Machine-learning estimates, not calculations

compound & symmetry & system & functional & remark & result \\
\hline
ZB gallium arsenide & - & defect pair of a lithium interstitial and a hydrogen interstitial & ML-DFT-HSE06 & - & complex binding energy (E$_F$ at the CBM, > 0 is attractive) 0.8 eV \\
tetragonal SrTiO3 & I4/mcm & Mo on Sr's site next to interstitial Ni & estimated DFT-HSE06 & shallow levels aren't counted & triple donor level (+3/+2) above E$_v$ 2.27 eV \\
monoclinic HZO (HfZrO$_4$) & Pc & defect pair of an iron interstitial and scandium substituting for hafnium, ordered alloy & surrogate DFT-HSE06 & - & complex binding energy (($\mathrm{Sc_{Hf}}$-$\mathrm{Fe_{i}}$)$^{0}$ from $\mathrm{Sc_{Hf}}^{-1}$ + $\mathrm{Fe_{i}}^{+1}$, > 0 is attractive) 0.4 eV \\
tetragonal hafnium silicate (HfSiO$_4$) & I4$_1$/amd & defect pair of germanium substituting for hafnium and fluorine substituting for oxygen & ML-predicted DFT-HSE06 & - & complex binding energy (($\mathrm{F_{O}}$-$\mathrm{Ge_{Hf}}$)$^{-3}$ from $\mathrm{F_{O}}^{-1}$ + $\mathrm{Ge_{Hf}}^{-2}$, > 0 is attractive) 0.23 eV \\
bulk 2H-tungsten disulfide & - & $\mathrm{Li_{i}}$ migration, charge state +1 & estimated DFT-r2SCAN & - & migration barrier 0.63 eV \\
monoclinic zirconia & P2$_1$/c & defect pair of tin substituting for zirconium and beryllium substituting for zirconium & ML-estimated DFT-HSE06 & - & complex binding energy (($\mathrm{Be_{Zr}}$-$\mathrm{Sn_{Zr}}$)$^{0}$ from $\mathrm{Be_{Zr}}^{0}$ + $\mathrm{Sn_{Zr}}^{0}$, > 0 is attractive) 0.43 eV \\
monoclinic HfO2 & P21/c & interstitial Cr next to interstitial Ni & surrogate DFT-HSE06 & shallow levels aren't counted & transition level (+4/+3) above E$_v$ 1.89 eV \\
anatase titanium dioxide & I4$_1$/amd & defect pair of lanthanum substituting for titanium and carbon substituting for oxygen & estimated DFT-HSE06 & - & complex binding energy (($\mathrm{C_{O}}$-$\mathrm{La_{Ti}}$)$^{0}$ from $\mathrm{C_{O}}^{+1}$ + $\mathrm{La_{Ti}}^{-1}$, > 0 is attractive) 0.39 eV \\
h-boron nitride & - & defect pair of a nitrogen monovacancy and fluorine substituting for nitrogen & ML-estimated DFT-HSE06 & shallow levels aren't counted & donor level (+1/0) above E$_v$ 3.39 eV \\
theta-alumina & - & defect pair of a chlorine interstitial and sulfur substituting for oxygen & ML-DFT-HSE06 & - & complex binding energy (neutral defects, > 0 is attractive) 0.41 eV \\
4H-silicon carbide & - & vacancy-mediated chromium diffusion on the carbon sublattice, charge state +1 & surrogate DFT-r2SCAN & - & migration barrier 5.1 eV \\
B3 aluminum arsenide & - & defect pair of a hydrogen interstitial and tungsten substituting for aluminum & ML-estimated DFT-HSE06 & shallow levels aren't counted & acceptor level (0/-1) below E$_c$ 0.17 eV \\
wurtzite GaN & P63mc & interstitial Cl next to interstitial Ga & ML-predicted DFT-HSE06 & shallow levels aren't counted & double donor level (+2/+1) above E$_v$ 2.4 eV \\
orthorhombic yttrium fluoride & - & $\mathrm{I_{i}}$ migration, charge state +1 & ML-estimated DFT-HSE06 & - & migration barrier 0.93 eV \\
Si & Fd-3m & Br migration by the interstitial mechanism, diamond-cubic, charge -1 & ML-DFT-HSE06 & - & migration barrier 1.21 eV \\
alpha-quartz silica & - & defect pair of rhenium substituting for silicon and carbon substituting for silicon & ML-DFT-HSE06 & shallow levels aren't counted & acceptor level (0/-1) above E$_v$ 5.9 eV \\